Machine-learning estimates for possibly hypothetical materials.

Q: What does ML-HSE give for monoclinic LiBe6Al4Si6C12 [P2_1/c]?
A: The estimated energy band gap is 0.5 eV.